Values estimated by a neural network (not calculations).

With ML-r²SCAN, we obtain for CaFePdSi$_{2}$ (F$\bar{4}$3m) a ΔE$_{f}$ of -0.46 eV per atom.
With ML-r²SCAN, we obtain for the (010) face of Bi$_{3}$SbPt$_{2}$ (P$\bar{1}$) an E$_{vac}$ − E$_{F}$ of 4.26 eV.